Surrogate-model predictions

compound & space group & system & functional & remark & result \\
\hline
zinc-blende GaAs & F-43m & Si on Ga's site next to Te on As's site & surrogate HSE06 & shallow levels aren't counted & E_CBM - E(0/2+) 0.13 eV \\
hexagonal La2O3 & P-3m1 & Sb on La's site next to interstitial N & estimated HSE06 & shallow levels aren't counted & E(4+/5+) - E_VBM 1.14 eV \\
HfSiO4 & I41/amd & interstitial Cl next to interstitial Ni & ML-HSE06 & shallow levels aren't counted & E(3-/-) - E_VBM 6.79 eV \\
HfO2 & Pca2_1 & lanthanum-rhenium pair (La_Hf–Re_Hf) & ML-estimated HSE06 & - & complex binding energy for neutral pair from neutral constituents (isolated defects minus complex) 3.49 eV \\
c-BN & - & lanthanum-vacancy pair (La_B–Va_B) & ML-estimated HSE06 & shallow levels aren't counted & E(3-/2-) - E_VBM 4.1 eV \\
C & Fd-3m & interstitial C next to interstitial K & estimated HSE06 & shallow levels aren't counted & E_CBM - E(-/0) 1.72 eV \\
rock-salt MgO & Fm-3m & sulfur hopping between interstitial positions, charge state -2 & ML-r2SCAN & - & migration barrier 1.66 eV \\
zinc-blende ZnTe & F-43m & palladium hopping between interstitial positions, charge state +1 & surrogate r2SCAN & - & migration barrier 0.27 eV \\
rutile GeO2 & - & strontium-germanium pair (Sr_Ge–Ge_i) & estimated HSE06 & - & complex binding energy for Sr_Ge′′ + Ge_i^{••••} → (Sr_Ge–Ge_i)^{••} (isolated defects minus complex) 4.17 eV \\
HfZrO4 & Pc & Lu on Zr's site next to Sc on Zr's site, an ordered alloy & ML-HSE06 & shallow levels aren't counted & E(0/+) - E_VBM 0.54 eV \\
wurtzite AlN & P63mc & Fe on Al's site next to Ge on Al's site & ML-HSE06 & shallow levels aren't counted & E(0/+) - E_VBM 2.77 eV \\
3C-SiC & F-43m & phosphorus hopping between interstitial positions, charge state -1 & ML-predicted HSE06 & - & migration barrier 1.64 eV \\
InGaZnO4 & P2/m & sodium-zinc pair (Na_Zn–Zn_i), ordered alloy & estimated HSE06 & - & complex binding energy for Na_Zn^{×} + Zn_i^{••} → (Na_Zn–Zn_i)^{••} (isolated defects minus complex) 1.49 eV \\
Cu & Fm-3m & vanadium migration by the vacancy mechanism, fcc, on Cu's site, paired with a vacancy of Cu & estimated r2SCAN & - & migration barrier 0.74 eV \\
beta-Si3N4 & P6_3/m & silver-lithium pair (Ag_Si–Li_Si) & surrogate HSE06 & - & complex binding energy for Ag_Si′′ + Li_Si′′′ → (Ag_Si–Li_Si)′′′′′ (isolated defects minus complex) -1.76 eV \\
2H-WS2 & P6_3/mmc & fluorine-selenium pair (F_S–Se_S) & ML-HSE06 & - & complex binding energy for F_S^{×} + Se_S^{×} → (F_S–Se_S)^{×} (isolated defects minus complex) 0.09 eV \\
cuprite Cu2O & Pn-3m & cadmium hopping between interstitial positions, charge state +2 & surrogate HSE06 & - & migration barrier 0.39 eV \\
diamond cubic Si & - & iron-manganese pair (Fe_i–Mn_i) & surrogate HSE06 & shallow levels aren't counted & E(+/2+) - E_VBM 0.34 eV \\
monoclinic Ga2O3 & - & beryllium-manganese pair (Be_Ga–Mn_Ga) & ML-predicted HSE06 & - & complex binding energy for Be_Ga′ + Mn_Ga^{×} → (Be_Ga–Mn_Ga)′ (isolated defects minus complex) 0.13 eV \\
alpha-quartz SiO2 & P3221 & Zn on Si's site next to interstitial Li & estimated HSE06 & shallow levels aren't counted & E(-/0) - E_VBM 1.64 eV \\
monoclinic ZrO2 & P2_1/c & cadmium-fluorine pair (Cd_Zr–F_O) & ML-predicted HSE06 & - & complex binding energy for Cd_Zr′ + F_O^{•} → (Cd_Zr–F_O)^{×} (isolated defects minus complex) 0.65 eV \\
cubic GaP & - & selenium-phosphorus pair (Se_P–P_i) & ML-HSE06 & - & complex binding energy for EF = Ev + Eg/2 (isolated defects minus complex) 0.54 eV \\
cubic BAs & F-43m & Ca on B's site next to F on As's site & ML-HSE06 & shallow levels aren't counted & E(-/0) - E_VBM 1.21 eV \\
AlAs & F-43m & P migration by the interstitial mechanism, zinc-blende, charge +3 & ML-r2SCAN & - & migration barrier 1.24 eV \\
wurtzite ZnO & P6_3mc & aluminum-carbon pair (Al_Zn–C_O) & ML-predicted HSE06 & - & complex binding energy for p-type limit, EF = Ev (isolated defects minus complex) -1.78 eV \\
rhombohedral LaAlO3 & R-3c & indium-beryllium pair (In_Al–Be_i) & ML-estimated HSE06 & shallow levels aren't counted & E(0/2+) - E_VBM 4.59 eV \\
2H-MoS2 & P6_3/mmc & bromine-niobium pair (Br_S–Nb_Mo) & ML-HSE06 & - & complex binding energy for n-type limit, EF = Ec (isolated defects minus complex) 0.55 eV \\
alpha-GaN & - & yttrium-chromium pair (Y_Ga–Cr_i) & surrogate HSE06 & - & complex binding energy for Y_Ga^{×} + Cr_i^{••} → (Y_Ga–Cr_i)^{••} (isolated defects minus complex) 0.31 eV \\
Si2N2O & Cmc2_1 & lithium-potassium pair (Li_Si–K_i) & ML-HSE06 & shallow levels aren't counted & E(2-/-) - E_VBM 2.46 eV \\
bixbyite In2O3 & - & calcium-nickel pair (Ca_In–Ni_i) & estimated HSE06 & shallow levels aren't counted & E(0/+) - E_VBM 2.56 eV \\
ZrSiO4 & I4_1/amd & lithium-rhenium pair (Li_Zr–Re_Si) & ML-HSE06 & shallow levels aren't counted & E(3-/2-) - E_VBM 5.28 eV \\
zinc-blende Si0.5Ge0.5 & F-43m & sulfur-antimony pair (S_Si–Sb_Si), ordered alloy & ML-HSE06 & shallow levels aren't counted & E(0/+) - E_VBM 1.05 eV \\